| Compound | Space group | Case | Functional | Result |
|---|---|---|---|---|
| tetragonal NpCs2F8 | I4/mmm, No. 139 | T/K = 300 | ML-r2SCAN+U | monoisotopic lattice thermal conductivity 0.69 W m-1 K-1 |
| tetragonal Cd4TeSeS2 | I-42m, No. 121 | - | ML-r2SCAN+rVV10 | lattice contribution to the thermal conductivity at 300 K (directional average, single isotope per element, r2SCAN + BTE) 4.4 W m-1 K-1 |